Machine-learning estimates.

Calculations on Pd5CdAs in P4/mmm with ML-r2SCAN yield an elastic stiffness C12 of 138 GPa.
Calculations on YZn2In in P-3m1 with ML-r2SCAN yield an elastic stiffness C12 of 52 GPa.
With ML-r2SCAN, we obtain for Sn5CaBa4O15 in P4/mmm, #123 an elastic stiffness C12 of 93 GPa.
With ML-r2SCAN, we obtain for Pd4AsSe3 in C2/c, #15 an elastic stiffness C12 of 86 GPa.
Calculations on Ga2SrF2 in P-3m1, #164 with ML-r2SCAN yield an elastic stiffness C12 of 41 GPa.
Calculations on ThCr3 in C222_1, #20 with ML-r2SCAN yield an elastic stiffness C12 of 34 GPa.
With ML-r2SCAN, we obtain for Ga4Hf2La in Immm, #71 an elastic stiffness C12 of 72 GPa.
Calculations on BaAl4As2O12 in I4/m with ML-r2SCAN yield an elastic stiffness C12 of 130 GPa.
Calculations on Zn2AgNb in P4/mmm, #123 with ML-r2SCAN yield an elastic stiffness C12 of 73 GPa.
Calculations on Sc2SbSe in P6_3/mmc, #194 with ML-r2SCAN yield an elastic stiffness C12 of 47 GPa.
With ML-r2SCAN+rVV10, we obtain for Pb2LiBr5 in C2/c, #15 an elastic stiffness C12 of 19 GPa.
With ML-r2SCAN, we obtain for Mg4ScCa5 in P4/mmm, #123 an elastic stiffness C12 of 21 GPa.